Within ML-r2SCAN+rVV10 with HSE06 band edges, a Cd self-interstitial in ZnCdTe2 (No. 6) (in the growth that favours it most) (remark: further charges may be stable) is found to have a ΔHf (EF = E_VBM + Eg/2) of 1.67 eV.
An O self-interstitial in InBaLiO3 (No. 11) (in the growth that favours it most) was studied in ML-r2SCAN with HSE06 band edges (remark: further charges may be stable), where its ΔHf (EF = E_VBM + Eg/2) equals 1.79 eV.
Within ML-r2SCAN+rVV10 with HSE06 band edges, Li substituting for Be in Be2HgMgS4 (No. 121) (in the growth that favours it most) (remark: further charges may be stable) is found to have a ΔHf (EF = E_VBM + Eg/2) of 0.00 eV.
Pb substituting for Bi in Bi2Se2S (No. 160) (in the growth that favours it most) was studied in ML-r2SCAN+rVV10 with HSE06 band edges (remark: further charges may be stable), where its ΔHf (EF = E_VBM + Eg/2) equals 0.27 eV.